Estimates for ideal, clean interfaces

InP(100) grown on TlCl(100); estimated r²SCAN+rVV10; separation work: 0.41 J/m^2
Im-3m V(111) on P-421m BaSe3(100); estimated r²SCAN+rVV10 (remark: this method failed a lab check: work of separation); separation work: 4.23 J/m^2
NdZn(100) grown on LaBi(100); estimated r²SCAN+rVV10; separation work: 1.48 J/m^2
NdSe(100) grown on Ru(101̄1); estimated r²SCAN+rVV10; separation work: 2.78 J/m^2
monoclinic MoO₂(010) grown on SrTl(110); estimated r²SCAN+rVV10; separation work: 1.48 J/m^2
Pnma Pt2Ge3(201) on Pnma SrIn2O4(001); estimated r²SCAN+rVV10 (remark: this method failed a lab check: work of separation); separation work: 1.74 J/m^2
NiFe₂O₄(100) [spinel (110)] grown on GaAs(110); estimated r²SCAN+rVV10; separation work: 1.47 J/m^2
Cu₂GeTe₃(121) grown on trigonal SiO₂(101̄0); estimated r²SCAN+rVV10 (remark: this method failed a lab check: work of separation); separation work: 1.66 J/m^2
Sb(0001) bonded to cubic perovskite-type KTaO₃(110); estimated r²SCAN+rVV10 (remark: this method failed a lab check: a work of adhesion's change between two substrates); ideal work of separation (W_sep): 0.29 J/m^2
CsH(100) grown on BaO(100); estimated r²SCAN+rVV10; separation work: 0.24 J/m^2
LaMg₂(111) grown on 4H SiC(0001)B; estimated r²SCAN+rVV10 (remark: this method failed a lab check: work of separation); separation work: 3.79 J/m^2
PaAs(100) grown on CaAg(001); estimated r²SCAN+rVV10; separation work: 1.4 J/m^2
Sn(100) bonded to Ti-ended orthorhombic perovskite-type CaTiO₃(010); estimated r²SCAN+rVV10 (remark: this method failed a lab check: a work of adhesion's change between two substrates); ideal work of separation (W_sep): 0.56 J/m^2
P4/mmm TaRu(101) on F-43m CdTe(100); estimated r²SCAN+rVV10 (remark: this method failed a lab check: work of separation); separation work: 1.8 J/m^2
InAs(110) grown on HfS₃(001); estimated r²SCAN+rVV10; separation work: 0.25 J/m^2
CoAl(110) bonded to Mo-ended rhombohedral MoB2-type MoB₂(0001); estimated r²SCAN+rVV10 (remark: this method has passed no lab check, and failed one on pairs that react); ideal work of separation (W_sep): 4.57 J/m^2
ZnWO₄(010) grown on SiC₂N₄(100); estimated r²SCAN+rVV10; separation work: 0.8 J/m^2
Ta(110) grown on SrPd₂(110); estimated r²SCAN+rVV10; separation work: 3.47 J/m^2
Ca₃WO₆(001) grown on SiSe₂(110); estimated r²SCAN+rVV10; separation work: 0.37 J/m^2
CuBr(110) grown on Sr₃Ti₂O₇(001); estimated r²SCAN+rVV10; separation work: 0.57 J/m^2
YB₁₂(110) grown on Pd₄S(100); estimated r²SCAN+rVV10; separation work: 3.62 J/m^2
TaN(101̄1) (P6̄2m) grown on ZrSi₂(001); estimated r²SCAN+rVV10; separation work: 2.86 J/m^2
CaF₂(111) grown on PbTe(100); estimated r²SCAN+rVV10; separation work: 0.28 J/m^2
TaN(101̄1) (P6̄m2) grown on NbIr(101); estimated r²SCAN+rVV10; separation work: 4.4 J/m^2